Estimates for ideal, clean interfaces

{"compound": "YbIn(110) on BP(110)", "method": "estimated r2SCAN+rVV10", "remark": "this method failed a lab check: work of separation", "interfacial work of separation [J m-2]": 2.02}
{"compound": "CoAl2O4(111) on ilmenite-type CaSnO3(0001)", "method": "estimated r2SCAN+rVV10", "interfacial work of separation [J m-2]": 1.16}
{"compound": "1T'-MoTe2(001) on IrSi(010)", "method": "estimated r2SCAN+rVV10", "interfacial work of separation [J m-2]": 1.29}
{"compound": "TiAl(001) on HgCdTe2(001) [zincblende (100)]", "method": "estimated r2SCAN+rVV10", "remark": "this method failed a lab check: work of separation", "interfacial work of separation [J m-2]": 2.8}
{"compound": "Pm-3m TbHg(100) on P-421m AgYTe2(001)", "method": "estimated r2SCAN+rVV10", "remark": "this method failed a lab check: work of separation", "interfacial work of separation [J m-2]": 1.7}
{"compound": "Gd2BiO2(001) on HfRu(100)", "method": "estimated r2SCAN+rVV10", "interfacial work of separation [J m-2]": 3.45}
{"compound": "ScSi(010) on ZrGe2(021)", "method": "estimated r2SCAN+rVV10", "interfacial work of separation [J m-2]": 2.02}
{"compound": "HoTe(100) on PtSn(10-11)", "method": "estimated r2SCAN+rVV10", "interfacial work of separation [J m-2]": 2.01}
{"compound": "SrMg(100) on SnO2(100)", "method": "estimated r2SCAN+rVV10", "remark": "this method failed a lab check: work of separation", "interfacial work of separation [J m-2]": 2.55}
{"compound": "FePd(001) on FeRh(100)", "method": "estimated r2SCAN+rVV10", "interfacial work of separation [J m-2]": 5.15}
{"compound": "RbCl(100) on Ca3SnO(110)", "method": "estimated r2SCAN+rVV10", "interfacial work of separation [J m-2]": 0.45}
{"compound": "In(101) on LiTaO3(11−20) (lithium niobate structure)", "method": "estimated r2SCAN+rVV10", "remark": "this method failed a lab check: a work of adhesion's change between two substrates", "interfacial work of separation [J m-2]": 0.58}